| crystal | symmetry | method | E_f [eV/atom] |
|---|---|---|---|
| Ta2Mn4Ge2WO16 | P3m1 | ML-DFT-r2SCAN | -2.29 |
| Cu₃Be₂RaO₆ | P4/mmm | ML-r2SCAN+U | -1.85 |
| Ni₄BaAs₃ | P4/mmm | ML-DFT-r2SCAN | -0.54 |
| Fe4CoZn4 | I4/mmm | ML-DFT-r2SCAN | 0.01 |